Estimates for ideal, clean interfaces

compound & method & remark & result \\
\hline
film of Cu2CdSnTe4(001) (I-42m) on RuTe2(110) (Pa-3) & ML-r²SCAN+rVV10 & - & ideal work of separation (W_sep) 0.6 J/m^2 \\
interface between Pd(001) and Mo5Si3(101) & ML-r²SCAN+rVV10 & this method has passed no lab check, and failed one on pairs that react & separation work 4.3 J/m^2 \\
film of CuTe(001) (Pmmn) on LaSeF(10-10) (P6_3/mmc) & ML-r²SCAN+rVV10 & this method failed a lab check: work of separation & ideal work of separation (W_sep) 0.3 J/m^2 \\
film of TiAl(101) (P4/mmm) on Pt(100) (Fm-3m) & ML-r²SCAN+rVV10 & - & ideal work of separation (W_sep) 5.8 J/m^2 \\
Fd-3m MgAl2O4(100) on I4/mmm Ba3In2O6(001) & ML-r²SCAN+rVV10 & - & ideal work of separation (W_sep) 2 J/m^2 \\
film of TaAs2(20-1) (C2/m) on HfSiS(001) (P4/nmm) & ML-r²SCAN+rVV10 & - & ideal work of separation (W_sep) 0.8 J/m^2 \\
Re(0001) on Ta-ended TaB2(0001) (aluminium diboride structure) & ML-r²SCAN+rVV10 & this method has passed no lab check, and failed one on pairs that react & separation work 5.7 J/m^2 \\
film of SrZn2As2(0001) (P-3m1) on MoTe2(0001) (P6_3/mmc) & ML-r²SCAN+rVV10 & - & ideal work of separation (W_sep) 0.4 J/m^2 \\
film of TaN(10-10) (P-62m) on CuRhO2(01-12) (R-3m) & ML-r²SCAN+rVV10 & this method failed a lab check: work of separation & ideal work of separation (W_sep) 3.3 J/m^2 \\
film of ZrRu(100) (Pm-3m) on PdCu3(100) (Pm-3m) & ML-r²SCAN+rVV10 & - & ideal work of separation (W_sep) 3.9 J/m^2 \\
film of BaB2Se6(001) (Cmce) on AlGaAs2(001) (P-4m2) [zincblende (100)] & ML-r²SCAN+rVV10 & - & ideal work of separation (W_sep) 0.3 J/m^2 \\
film of NbP(001) (I4_1md) on CdP2(100) (Pna2_1) & ML-r²SCAN+rVV10 & this method failed a lab check: work of separation & ideal work of separation (W_sep) 2.4 J/m^2 \\
I4/mmm NbGa3(101) on P3121 GaAsO4(01-12) & ML-r²SCAN+rVV10 & this method failed a lab check: work of separation & ideal work of separation (W_sep) 1.6 J/m^2 \\
film of CdTe(110) (F-43m) on Pb2ZrTiO6(100) (I4mm) [perovskite (110)] & ML-r²SCAN+rVV10 & - & ideal work of separation (W_sep) 0.7 J/m^2 \\
interface between Al3Sc(111) and Nb2C(01−11) & ML-r²SCAN+rVV10 & this method has passed no lab check, and failed one on pairs that react & separation work 3.1 J/m^2 \\
film of BaTiF6(10-10) (R-3m) on K3OI(100) (Pm-3m) & ML-r²SCAN+rVV10 & - & ideal work of separation (W_sep) 0.9 J/m^2 \\
film of NbSi2(10-10) (P6_222) on Sr4P2O(001) (I4/mmm) & ML-r²SCAN+rVV10 & this method failed a lab check: work of separation & ideal work of separation (W_sep) 1.8 J/m^2 \\
P6/mmm TaB2(0001) on Fm-3m CoSi2(110) & ML-r²SCAN+rVV10 & - & ideal work of separation (W_sep) 4.9 J/m^2 \\
interface between Co(0001) and Ta-terminated tungsten carbide-structured TaN(10−12) & ML-r²SCAN+rVV10 & this method has passed no lab check, and failed one on pairs that react & separation work 4.3 J/m^2 \\
film of YSe(100) (Fm-3m) on Ta5B6(010) (Cmmm) & ML-r²SCAN+rVV10 & - & ideal work of separation (W_sep) 2.6 J/m^2 \\
film of ZrTe5(010) (Cmcm) on WC(10-11) (P-6m2) & ML-r²SCAN+rVV10 & - & ideal work of separation (W_sep) 1.6 J/m^2 \\
film of MoSi2(001) (I4/mmm) on TaN(10-10) (P-6m2) & ML-r²SCAN+rVV10 & - & ideal work of separation (W_sep) 1.9 J/m^2 \\
film of ZrSi(010) (Cmcm) on ScRh3(110) (Pm-3m) & ML-r²SCAN+rVV10 & - & ideal work of separation (W_sep) 4.3 J/m^2 \\
film of ScGe2(021) (Cmcm) on MgI2(01-11) (P-3m1) & ML-r²SCAN+rVV10 & this method failed a lab check: work of separation & ideal work of separation (W_sep) 0.5 J/m^2 \\
film of ScSb(100) (Fm-3m) on ThNi2(10-11) (P6/mmm) & ML-r²SCAN+rVV10 & - & ideal work of separation (W_sep) 1.8 J/m^2 \\
P6/mmm ThNi2(0001) on Pm-3m RuAl(111) & ML-r²SCAN+rVV10 & - & ideal work of separation (W_sep) 5.9 J/m^2 \\
film of YZn(111) (Pm-3m) on Re(0001) (P6_3/mmc) & ML-r²SCAN+rVV10 & - & ideal work of separation (W_sep) 3.3 J/m^2 \\
film of TiSe2(0001) (P-3m1) on Ti3AlC(100) (Pm-3m) & ML-r²SCAN+rVV10 & - & ideal work of separation (W_sep) 1.6 J/m^2 \\
film of Mn2Au(110) (I4/mmm) on BaSiO3(001) (P2_12_12_1) & ML-r²SCAN+rVV10 & this method failed a lab check: work of separation & ideal work of separation (W_sep) 0.7 J/m^2 \\
film of ZrC(100) (Fm-3m) on NiB(010) (Cmcm) & ML-r²SCAN+rVV10 & - & ideal work of separation (W_sep) 2.5 J/m^2 \\
film of LaSn3(110) (Pm-3m) on Hf(0001) (P6_3/mmc) & ML-r²SCAN+rVV10 & - & ideal work of separation (W_sep) 2.7 J/m^2 \\
film of Mg(10-10) (P6_3/mmc) on HfB12(100) (Fm-3m) & ML-r²SCAN+rVV10 & - & ideal work of separation (W_sep) 2.8 J/m^2 \\